Neither calculated nor measured, every value below is a machine-learned model's estimate of what the named method would find. Some random noise has been added.

Based on ML-DFT (r2SCAN), the film-substrate work of separation (including relaxation, with the impurity remaining on the surface where it is more stable) for the Na (110)/N-terminated TaN (11-21) (ε-TaN structure) interface after the addition of O at 11.4 atoms per nm² (remark: not checked against measurements) is estimated at 1.5 J m⁻².
This section concerns the TiSb (relaxed from COD 1531830)/Si (100) interface with a substitutional Be atom (remark: an idealized interface), whose bulk-to-interface segregation energy in ML-DFT (r2SCAN) is -1.9 eV.
Density functional theory with ML-r2SCAN+rVV10 puts the separation energy per unit area (after relaxation, impurity kept on the side that minimizes the energy) for a film of Nb (110) on TiN (001) (rock salt type) with N at an areal density of 13.4 nm^-2 at the interface (remark: this method has passed no lab check, and failed one on pairs that react) at 1.05 J m⁻².
Next is the sodium-tungsten pair (Na_In–W_i) in bixbyite In2O3, where ML-hybrid DFT (HSE06) puts the pairing energy (energy cost of separating the pair) for neutral pair from neutral constituents at 5.8 eV.
The ML-DFT (r2SCAN) result for the interfacial dopant segregation energy of a single Ga atom replacing Si in the interfacial region of Sc<sub>3</sub>In/Si (110) (remark: an idealized interface) is -0.9 eV.
The ML-hybrid DFT (HSE06) number for the binding energy (isolated defects minus complex) for neutral pair from neutral constituents of the (Cu(Mg)–Zn(i)) defect complex in B1 magnesium monoxide is about 7.15 eV.
For substitutional Bi on the Ge site located at the Ge (100)/Os (hcp) boundary (remark: an idealized interface), the best-site segregation energy expected from ML-DFT (r2SCAN) is -1.3 eV.
With the ML-hybrid DFT (HSE06) functional, the complex binding energy (neutral defects, positive = bound) for the strontium-ruthenium pair (Sr(Si)–Ru(i)) in Si works out to 2.93 eV.
For Fe (110) deposited over F at an areal density of 3.8 nm^-2 on Zr-terminated ZrB<sub>2</sub> (0001) (aluminium diboride type) (remark: this method has passed no lab check, and failed one on pairs that react), ML-r2SCAN+rVV10 gives the interfacial work of separation as 2.51 J m⁻².
For a system consisting of As on O's site next to Fe on Y's site in cubic Y2O3 (Ia-3), the ML-hybrid DFT (HSE06) binding energy of the complex for neutral pair from neutral constituents (positive if bound) is 2.72 eV.
Question: For the Y_La-Ga_La associate in hexagonal lanthanum oxide, what is the binding energy (positive if they attract) (between neutral defects) in ML-hybrid DFT (HSE06)? Answer: 0.57 eV.
Method: ML-DFT (r2SCAN); property: minimum segregation energy (interface minus semiconductor interior, at the most favourable site); structure: a single Sb atom replacing Si at the interface of HfN (rock salt) on Si (111) (remark: an idealized interface); value: -0.1 eV.
For an interface between Pb and Si (111) containing B on the Si sublattice (remark: an idealized interface), the ML-DFT (r2SCAN) interface segregation energy is about -0.2 eV.
Evaluating the segregation energy (final minus initial energy as the dopant leaves the semiconductor interior for the best interface site) for Ge occupying one Si site at the interface of ScPt<sub>3</sub> on Si (100) (remark: an idealized interface) with ML-DFT (r2SCAN) gives 0.1 eV.
Result for WO<sub>3</sub> (001) (monoclinic tungsten trioxide type) covered first with F at 1/4 monolayer coverage and then with Pt (111) (remark: this method failed a lab check: a work of adhesion's change between two substrates), ML-r2SCAN+rVV10 level, work of separation after relaxation: 0.86 J m⁻².
For the YGe (CrB type)/Si (100) heterointerface hosting the vanadium interstitial (remark: an idealized interface), the segregation energy (energy change on moving the dopant from inside the semiconductor to its most stable interface site) expected from ML-DFT (r2SCAN) is -0.71 eV.
For one Be atom in place of a host Ge atom at the junction of NiSi<sub>2</sub> and Ge (110) (remark: an idealized interface), we find the ML-DFT (r2SCAN) bulk-to-interface segregation energy to be about -1.01 eV.
Question: For the H-H pair (HTe–HTe) in cadmium telluride (CdTe), what is the E_bind (positive = bound) for neutral defects in ML-hybrid DFT (HSE06)? Answer: about 0.64 eV.
